# ML estimates

With ML-r2SCAN+rVV10 with HSE06 band edges, we obtain for the BiOF(001)/SrSb2O6(10-12) interface a valence offset (film less substrate) of 0.5 eV.
Calculations on the CuGaSe2(110)/InGaP2(112) [zincblende (110)] interface with ML-r2SCAN+rVV10 with HSE06 band edges yield a valence offset (film less substrate) of 0.1 eV.
Calculations on the Mg2Sn(110)/Si3Ge(112) [diamond structure (110)] interface with ML-r2SCAN+rVV10 with HSE06 band edges yield a valence offset (film less substrate) of 0.4 eV.
With ML-r2SCAN+rVV10 with HSE06 band edges, we obtain for the Sn2S3(001)/hexagonal MoS2(0001) interface a valence offset (film less substrate) of 0.1 eV.
Calculations on the CaMg2Sb2(0001)/NaHoS2(0001) interface, lattice match 3 with ML-r2SCAN+rVV10 with HSE06 band edges (remark: 4f levels left out) yield a valence offset (film less substrate) of 2.3 eV.
With ML-r2SCAN+rVV10 with HSE06 band edges, we obtain for the AlF3(10-14)/ScAlN2(010) [wurtzite (10-10)] interface a valence offset (film less substrate) of -5.4 eV.
Calculations on Fm-3m BaO(100) on P42/mnm TiO2(100) with ML-r2SCAN+rVV10 with HSE06 band edges yield a valence offset (film less substrate) of 2.4 eV.
Calculations on the TlSbTe2(0001)/ZnGeO3(0001) interface with ML-r2SCAN+rVV10 with HSE06 band edges yield a valence offset (film less substrate) of 3.2 eV.
Calculations on P-3m1 Tm2O2S(01-11) on F-43m VFeSb(110) with ML-r2SCAN+rVV10 with HSE06 band edges (remark: 4f levels left out) yield a valence offset (film less substrate) of -2.0 eV.
With ML-r2SCAN+rVV10 with HSE06 band edges, we obtain for the LiCl(100)/rhombohedral LaAlO3(01-12) interface a valence offset (film less substrate) of -1.3 eV.
With ML-r2SCAN+rVV10 with HSE06 band edges, we obtain for the hexagonal MoTe2(0001)/InVO4(010) interface a valence offset (film less substrate) of 3.8 eV.
Calculations on the ferroelectric orthorhombic ZrO2(100)/SrZn2P2(0001) interface with ML-r2SCAN+rVV10 with HSE06 band edges yield a valence offset (film less substrate) of -3.8 eV.
With ML-r2SCAN+rVV10 with HSE06 band edges, we obtain for the CuInTe2(001)/Bi2Ti4O11(100) interface a valence offset (film less substrate) of 2.2 eV.
Calculations on the rhombohedral Ga2O3(0001)/Sr2NI(10-14) interface with ML-r2SCAN+rVV10 with HSE06 band edges yield a valence offset (film less substrate) of -3.1 eV.
With ML-r2SCAN+rVV10 with HSE06 band edges, we obtain for the LiCl(100)/RuTe2(110) interface a valence offset (film less substrate) of -2.8 eV.
With ML-r2SCAN+rVV10 with HSE06 band edges, we obtain for the Ba2PdF6(100)/B6O(01-12) interface a valence offset (film less substrate) of -1.8 eV.